* K4TaNO6 (Cmcm): ML-hybrid DFT (HSE06) predicted band gap Eg 4.56 eV
* Hf₆Hg₄Bi₂N₃ (#12), V_{N}⁰ center, N-rich: ML-DFT (r2SCAN) defect formation energy 4.31 eV
* I4/mmm BaO₂ (001) contacted by P6₂22 NbGe₂ (0001): ML-r2SCAN+rVV10 with HSE06 band edges (remark: this method failed a lab check) electron Schottky barrier 2.46 eV
* Be/ZrO₂: ML-DFT (r2SCAN) (remark: a learned potential made the glass) work of adhesion Wad for rigid separation 2.99 J/m²
* Si (100) contacted by Co₂Si, with interfacial In: ML-r2SCAN with HSE06 band edges (remark: this method failed a lab check) electron Schottky barrier 0.57 eV
* Sr₂FeAsO₆ (#14): ML-hybrid DFT (HSE06) predicted band gap Eg 3.18 eV
* LiGe₂N₃ (#36), V_{N}⁰ center, N-rich: ML-DFT (r2SCAN) defect formation energy 2.67 eV
* Y5Au4In (P4/mmm): ML-DFT (r2SCAN) bulk modulus 85 GPa